At the ML-r²SCAN+rVV10 shifted to the HSE06 gap level, Ca4Bi2S [I-42d] shows a lowest photon energy with direct absorption coefficient α_dir ≥ 10 μm⁻¹ of 2.02 eV. According to ML-r²SCAN+rVV10 shifted to the HSE06 gap, C12H7F4I2PO [P-1, triclinic] has a lowest photon energy with direct absorption coefficient α_dir ≥ 10 μm⁻¹ of 4.38 eV. At the ML-r²SCAN shifted to the HSE06 gap level, FK5Mo4O14 [C2/c, monoclinic] shows a lowest photon energy with direct absorption coefficient α_dir ≥ 10 μm⁻¹ of 5.61 eV. According to ML-r²SCAN+U shifted to the HSE06 gap, CoGe2O7Sr2 [C2/c, monoclinic] has a lowest photon energy with direct absorption coefficient α_dir ≥ 10 μm⁻¹ of 5.73 eV. At the ML-r²SCAN+rVV10 shifted to the HSE06 gap level, Br6KMgY [P-31c, trigonal] shows a lowest photon energy with direct absorption coefficient α_dir ≥ 10 μm⁻¹ of 5.73 eV. According to ML-r²SCAN+rVV10 shifted to the HSE06 gap, C14H15FN2O2S [P-1, triclinic] has a lowest photon energy with direct absorption coefficient α_dir ≥ 10 μm⁻¹ of 3.99 eV. At the ML-r²SCAN+rVV10 shifted to the HSE06 gap level, AcBr2NaO [P4/nmm, tetragonal] shows a lowest photon energy with direct absorption coefficient α_dir ≥ 10 μm⁻¹ of 6.43 eV. At the ML-r²SCAN shifted to the HSE06 gap level, Tl2CuCdCl6 [I4/mmm] shows a lowest photon energy with direct absorption coefficient α_dir ≥ 10 μm⁻¹ of 2.69 eV. At the ML-r²SCAN+rVV10 shifted to the HSE06 gap level, I2Pb2Se [P-3m1, trigonal] shows a lowest photon energy with direct absorption coefficient α_dir ≥ 10 μm⁻¹ of 2.88 eV. According to ML-r²SCAN+rVV10 shifted to the HSE06 gap, Li3NbS4 [P-43m, cubic] has a lowest photon energy with direct absorption coefficient α_dir ≥ 10 μm⁻¹ of 4.22 eV. At the ML-r²SCAN+rVV10 shifted to the HSE06 gap level, H8IN3O2Tl6 [P-1, triclinic] shows a lowest photon energy with direct absorption coefficient α_dir ≥ 10 μm⁻¹ of 3.15 eV. At the ML-r²SCAN shifted to the HSE06 gap level, BrK3O6Rb2 [I4mm, tetragonal] shows a lowest photon energy with direct absorption coefficient α_dir ≥ 10 μm⁻¹ of 4.48 eV.